Machine-learning estimates, not calculations

Task: estimate the ML-estimated r²SCAN+rVV10 result for Co2MnSi(111) on V3Ge(111).
Answer: separation work 5.39 J/m^2